Within ML-r2SCAN+rVV10 with HSE06 band edges, RbYS2(0001) (R-3m) covered by V2MoO8(010) (Cmm2) is found to have an electron barrier from RbYS2 into V2MoO8 of -2.73 eV. Within ML-r2SCAN+rVV10 with HSE06 band edges, Fm-3m Li2Te(110) on Fm-3m CeO2(110) is found to have an electron barrier from CeO2 into Li2Te of 1.83 eV. Within ML-r2SCAN+rVV10 with HSE06 band edges, CuInS2(110) (I-42d) covered by PrOCl(001) (P4/nmm) (remark: 4f levels left out) is found to have an electron barrier from CuInS2 into PrOCl of 2.36 eV. Within ML-r2SCAN+rVV10 with HSE06 band edges, R-3m Ba3As2O8(0001) on Pm-3m BaZrO3(100) is found to have an electron barrier from BaZrO3 into Ba3As2O8 of 0.51 eV. AlGaAs2(001) (P-4m2) [zincblende (100)] covered by PrOCl(001) (P4/nmm) was studied in ML-r2SCAN+rVV10 with HSE06 band edges (remark: 4f levels left out), where its electron barrier from AlGaAs2 into PrOCl equals 1.07 eV. PbF4(001) (I4/mmm) covered by LiI(100) (Fm-3m) was studied in ML-r2SCAN+rVV10 with HSE06 band edges, where its electron barrier from PbF4 into LiI equals 4.49 eV. Within ML-r2SCAN+rVV10 with HSE06 band edges, Imma SiB3(100) on Amm2 KNbO3(010) is found to have an electron barrier from KNbO3 into SiB3 of 1.28 eV. Within ML-r2SCAN+rVV10 with HSE06 band edges, P-4m2 Si3Ge(112) [diamond structure (110)] on P42/mnm TiO2(100), fit 3 is found to have an electron barrier from TiO2 into Si3Ge of 0.18 eV. Pnna GeAsSe(001) on I-42d CuGaSe2(110) was studied in ML-r2SCAN+rVV10 with HSE06 band edges, where its electron barrier from CuGaSe2 into GeAsSe equals 0.24 eV. Within ML-r2SCAN+rVV10 with HSE06 band edges, BaSnO3(110) (Pm-3m) covered by GeSe(100) (Pnma) is found to have an electron barrier from BaSnO3 into GeSe of 1.49 eV. Fm-3m ZrO2(110) on P42/mnm SnO2(110) was studied in ML-r2SCAN+rVV10 with HSE06 band edges, where its electron barrier from SnO2 into ZrO2 equals 2.70 eV. Pnma GeS(100) on P-3m1 Ho2O2Se(0001) was studied in ML-r2SCAN+rVV10 with HSE06 band edges (remark: 4f levels left out), where its electron barrier from Ho2O2Se into GeS equals -1.04 eV. BaTiO3(210) (P4mm) covered by GaN(11-20) (P63mc) was studied in ML-r2SCAN+rVV10 with HSE06 band edges, where its electron barrier from BaTiO3 into GaN equals 1.11 eV. CdS(110) (F-43m) covered by SrZrO3(010) (Pnma) was studied in ML-r2SCAN+rVV10 with HSE06 band edges, where its electron barrier from CdS into SrZrO3 equals 1.92 eV. Within ML-r2SCAN+rVV10 with HSE06 band edges, BaMg2Sb2(10-11) (P-3m1) covered by Sr2Ge(100) (Pnma) is found to have an electron barrier from BaMg2Sb2 into Sr2Ge of 0.26 eV. CuInS2(101) (I-42d) covered by ScNiSb(110) (F-43m) was studied in ML-r2SCAN+rVV10 with HSE06 band edges, where its electron barrier from CuInS2 into ScNiSb equals 0.01 eV.